Estimates for ideal, clean interfaces

{"compound": "P42/mnm IrO2(110)/Fm-3m NiSi2(110) interface", "method": "estimated r2SCAN+rVV10", "ideal work of separation (W_sep) [J m-2]": 2.8}
{"compound": "Sc(0001) on top of AlF3(10−10) (rhombohedral trifluoride type)", "method": "estimated r2SCAN+rVV10", "remark": "this method failed a lab check: a work of adhesion's change between two substrates", "separation work [J m-2]": 1.9}